Surrogate-model predictions

[ML-predicted r2SCAN+rVV10] Pnma P2O5(100) on R-3 BaSnF6(01-12): work of separation per unit area = 0.54 J m-2
[ML-predicted r2SCAN+rVV10] lead(001)/YLF(112) interface (remark: this method failed a lab check: a work of adhesion's change between two substrates): interface separation energy = 0.25 J m-2
[ML-predicted r2SCAN+rVV10] tetragonal SrGa4(103) with an orthorhombic IrGe(001) overlayer: work of separation per unit area = 2.13 J m-2
[ML-predicted r2SCAN+rVV10] Im-3m Cs(110) on P42/mnm SnO2(110) (remark: this method failed a lab check: work of separation): work of separation per unit area = 1.27 J m-2
[ML-predicted r2SCAN+rVV10] P-3m1 NiTe2(0001) on Fm-3m Th(111): work of separation per unit area = 2.03 J m-2
[ML-predicted r2SCAN+rVV10] δ-ZnCl2(100) with a tetragonal praseodymium oxybromide (001) overlayer: work of separation per unit area = 0.3 J m-2
[ML-predicted r2SCAN+rVV10] P42/mnm CrO2(100) on Fm-3m NaF(100) (remark: this method failed a lab check: work of separation): work of separation per unit area = 0.54 J m-2
[ML-predicted r2SCAN+rVV10] nickel monoaluminide (110)/strontium orthotitanate (001) interface (remark: this method failed a lab check: a work of adhesion's change between two substrates): interface separation energy = 1.05 J m-2
[ML-predicted r2SCAN+rVV10] cubic cesium hexachlorostannate (111) with a hexagonal cobalt(0001) overlayer (remark: this method failed a lab check: work of separation): work of separation per unit area = 0.83 J m-2
[ML-predicted r2SCAN+rVV10] fluorite-type radium fluoride (111) with a cubic aluminum phosphide (111)B overlayer: work of separation per unit area = 1.03 J m-2
[ML-predicted r2SCAN+rVV10] cubic titanium nitride (100) with a B2 TiTc(111) overlayer: work of separation per unit area = 2.98 J m-2
[ML-predicted r2SCAN+rVV10] Im-3m Nb(110) on P63/mmc Er(0001): work of separation per unit area = 3.23 J m-2
[ML-predicted r2SCAN+rVV10] trigonal zirconium ditelluride (0001) with a fluorite-type nickel disilicide (111) overlayer: work of separation per unit area = 0.64 J m-2
[ML-predicted r2SCAN+rVV10] tetragonal trinickel phosphide (100) with a cubic scandium monoselenide (100) overlayer: work of separation per unit area = 2.31 J m-2
[ML-predicted r2SCAN+rVV10] tetragonal copper dialuminide (211) with a cubic SrHg(111) overlayer: work of separation per unit area = 1.67 J m-2
[ML-predicted r2SCAN+rVV10] P4/mmm NbIr(101) on I4/mcm Mo5Si3(110): work of separation per unit area = 4.54 J m-2